Rough figures, taken from calculations and perturbed at random

{"compound": "theta-Al2O3", "system": "nitrogen-vacancy pair (N_O–V_O)", "method": "approximate HSE06", "association energy (E_F at midgap, energy released on pairing) [eV]": 1.71}
{"compound": "4H-SiC", "space_group": "P63mc, hexagonal", "system": "sulfur-fluorine pair (S_C–F_i)", "method": "approximate HSE06", "association energy (S_C^2+ + F_i^1+ ⇌ (S_C-F_i)^3+, energy released on pairing) [eV]": -0.53}
{"compound": "wurtzite GaN", "space_group": "P63mc", "system": "Al on Ga's site next to Ge on Ga's site", "method": "approximate HSE06", "association energy (Al_Ga^0 + Ge_Ga^1+ ⇌ (Al_Ga-Ge_Ga)^1+, energy released on pairing) [eV]": -0.57}
{"compound": "cubic Y2O3", "space_group": "Ia-3, cubic", "system": "hafnium-hydrogen pair (Hf_Y–H_i)", "method": "approximate HSE06", "association energy (Hf_Y^0 + H_i^1- ⇌ (Hf_Y-H_i)^1-, energy released on pairing) [eV]": 0.36}
{"compound": "ordered Hf0.5Zr0.5O2", "space_group": "Pc, monoclinic", "system": "oxygen divacancy (V_O–V_O), alloy in an ordered configuration", "method": "approximate HSE06", "association energy (V_O^2- + V_O^2- ⇌ (V_O-V_O)^4-, energy released on pairing) [eV]": 0.14}
{"compound": "zinc-blende Si0.5Ge0.5", "system": "boron-antimony pair (B_Si–Sb_Si), alloy in an ordered configuration", "method": "approximate HSE06", "remark": "B_Si(-1) can rearrange into a lower defect", "association energy (B_Si^1- + Sb_Si^1+ ⇌ (B_Si-Sb_Si)^0, energy released on pairing) [eV]": 0.15}
{"compound": "monoclinic HfO2", "system": "barium-carbon pair (Ba_Hf–C_O)", "method": "approximate HSE06", "remark": "the host may rearrange around Ba_Hf–C_O(+4); Ba_Hf–C_O(+4) may not be converged", "charge-state transition level (4+/2+) referenced to the VBM [eV]": 2.65}
{"compound": "monoclinic ZrO2", "space_group": "P21/c, monoclinic", "system": "chlorine-nitrogen pair (Cl_O–N_O)", "method": "approximate HSE06", "remark": "the host may rearrange around Cl_O–N_O(+2)", "charge-state transition level (2+/0) referenced to the VBM [eV]": 2.19}